This document contains no calculations or measurements, only machine-learned estimates of what each named method would give. Some random noise has been added.

Density functional theory with estimated HSE06 puts the Eb for neutral pair from neutral constituents (energy cost of separating the pair) for the P_O-Cl_O complex in α-tin monoxide at 1.14 eV.
If estimated HSE06 is used for the complex formed when Ru at an interstitial site joins a vacancy decorated with four Sn on adjacent substitutional sites in silicon (remark: all defects neutral), the resulting stepwise interstitial binding energy is 1.9 eV.
The estimated r2SCAN number for the impurity-modified work of separation of In (101) on NbSi₂ (0001) with 8.8 N atoms per square nanometre trapped beneath the film (remark: not checked against measurements) is 0.6 J/m2.
We consider the dopant-decorated vacancy STe3V in diamond cubic Si (Fd-3m) (remark: all defects neutral), for which the estimated HSE06 total cluster binding energy is 11.21 eV.
This section concerns the Pt (001)/rutile-type TiO₂ (100) interface after the addition of 1/3 ML of B (remark: not checked against measurements), whose work of separation in estimated r2SCAN is 0.5 J/m2.
Question: For substitutional B on the Si site at the plane of contact between Yb₃Ge₅ and Si (111) (remark: an idealized interface), what is the interfacial dopant segregation energy in estimated r2SCAN? Answer: about -0.5 eV.
For reference, the estimated r2SCAN interfacial segregation energy for an interstitial S atom at the plane of contact between Ni and SiGe (110) (remark: an idealized interface) is about -3.6 eV.
As for the Ag (111)/B-terminated W₂B (001) interface after the addition of N at 0.31 monolayer coverage (remark: not checked against measurements), the relaxed separation work (lower of the values for leaving the impurity on the film or on the substrate) with estimated r2SCAN comes out at 0.9 J/m2.
For the complex formed by a substitutional S atom and a substitutional B atom (SSi–BSi) in diamond cubic Si (No. 227), the pair binding energy for neutral defects (> 0 is attractive) at the estimated HSE06 level of theory is about 1.62 eV.
Our estimated HSE06 estimate of the binding energy of the added interstitial for the vacancy-centred Ga3V cluster in Si-I with the Pt_i defect attached (remark: all defects neutral) is 3.5 eV.
Here the interfacial work of separation for the Al (111)-on-TiSi-terminated Ti₅Si₃ (0001) interface carrying 12.5 S atoms per square nanometre (remark: this method has passed no lab check, and failed one on pairs that react) is given by estimated r2SCAN+rVV10 as 2.30 J/m2.
